Machine-learning estimates, not calculations

Crystal; Method; Remark; Work of separation per unit area [J/m2]
tetragonal tin(101) on top of cubic TmMg(100); ML-r2SCAN+rVV10; -; 2.53
kagome CoSn(10-10) on top of monoclinic tantalum ditelluride (20-1); ML-r2SCAN+rVV10; -; 1.13
hexagonal rhenium(10-10) on top of rhombohedral RbDyO2(0001); ML-r2SCAN+rVV10; this method failed a lab check: work of separation; 0.48
trigonal silver subfluoride (10-10) on top of trigonal Ag2BaS2(0001); ML-r2SCAN+rVV10; this method failed a lab check: work of separation; 0.97
Pm-3n Mo3Ga(111) on Imm2 Cu2GeTe3(101); ML-r2SCAN+rVV10; -; 3.26
Fm-3m Na2S(110) on Pmn21 Ag3PS4(100); ML-r2SCAN+rVV10; -; 0.75
tetragonal Hf3Si2(100) on top of hexagonal sodium antimonide (10-10); ML-r2SCAN+rVV10; this method failed a lab check: work of separation; 1.17
I4/mmm SrGa4(112) on Fm-3m NbN(100); ML-r2SCAN+rVV10; -; 1.48